# Predictions of a model fitted to DFT for real and hypothetical materials (not calculations)

amorphous Hf64Co29Si7 oxide was studied in ML-DFT-r2SCAN (remark: a learned potential made the glass), where its dielectric constant κ (static) equals 16.9. Within an ML model of the study of a defect (r2SCAN, against HSE06's band edges), Ir on Si's site in Mg2Si2As3P in C2 (remark: further charges may be stable) is found to have a defect formation energy E_f (EF at midgap, most favorable chemical potentials) of 3.27 eV.